Please note that all values here are machine-learned estimates of the indicated method's results, not actual calculations or measurements. Some random noise has been added.

In estimated HSE06, the binding energy (drop in energy from two distant neutral defects to one neutral pair) associated with the 1NN complex of Ni occupying one In site with one Ta atom in an interstitial position in bixbyite In2O3 is 3.9 eV.
As for an interface between Au (fcc) and Si(110) containing Pt at an interstitial site (remark: an idealized interface), the segregation energy (minimum dopant energy over interface sites minus its energy within the semiconductor) with estimated r2SCAN comes out at -1.3 eV.
Density functional theory with estimated r2SCAN puts the relaxed work of separation for the Co(0001)/Ta-ended tungsten carbide-type TaN(10-11) junction incorporating 6.4e14 C atoms per square centimetre (remark: not checked against measurements) at 4.6 J/m2.
We report the estimated r2SCAN work of adhesion (energy per area to part the interface into relaxed surfaces, leaving the impurity where the energy is lower) for Tl(0001) on Ti-ended 211 MAX-type Ti2AlN(0001) with 8.1 N atoms per square nanometre trapped beneath the film (remark: not checked against measurements) as 1.06 J/m².
The short answer is that the estimated r2SCAN segregation energy per dopant atom for an interface between La and Si(111) containing one Ag atom in an interstitial position (remark: an idealized interface) is about -2.9 eV.
With estimated r2SCAN, the dopant segregation energy (positive if the dopant prefers the semiconductor interior to every interface site) for the IrSi (MnP type)/SiGe(110) heterointerface hosting an extra Mn atom between lattice sites (remark: an idealized interface) is about -1.50 eV.
If estimated HSE06 is used for the 1NN complex of the S_i defect with interstitial Co in tetragonal SrTiO3, the resulting complex binding energy (sum of the two neutral formation energies minus that of the neutral pair) is 2.2 eV.
As for the Cr_Te substitutional defect and a single As atom replacing Te in adjacent positions in the monolayer MoTe2 lattice (remark: all defects neutral), the pairwise binding energy with estimated HSE06 comes out at 0.8 eV.
For reference, the estimated HSE06 neutral binding energy (referenced to the two isolated neutral defects, positive if pairing is favoured) for S occupying one Si site adjacent to a single Li interstitial in silicon is about 0.3 eV.
The entry for one O atom in an interstitial position at the plane of contact between Pt3Si and SiGe(001) (remark: an idealized interface) records the estimated r2SCAN segregation energy (best interface site versus semiconductor bulk, negative values favour pile-up) as -0.7 eV.
Applied to Ru(0001) bonded to B-ended ScB2(11-21) (aluminium diboride structure) with 8.0e14 atoms/cm² of F in between (remark: this method has passed no lab check, and failed one on pairs that react), estimated r2SCAN+rVV10 gives the work of separation after relaxation as 0.42 J/m2.
For the neutral-interstitial binding energy of F at an interstitial site attached to a vacancy decorated with four Bi on adjacent substitutional sites in Si, estimated HSE06 yields 0.46 eV.
Estimated r2SCAN+rVV10 puts the relaxed adhesion energy (work per area to split the interface, minimized over which surface keeps the impurity) for TiN(001)/bixbyite-type Y2O3(110) with an amount of S equivalent to 0.33 ML between film and substrate (remark: this method failed a lab check: a work of adhesion's change between two substrates) at about 0.7 J/m².
